Compound, Symmetry, System, Theory, Migration energy [eV]
Pt3CTe, P2/m, "Pt migration by the vacancy mechanism, path: the easiest", ML-r²SCAN on a learned potential's paths, 1.48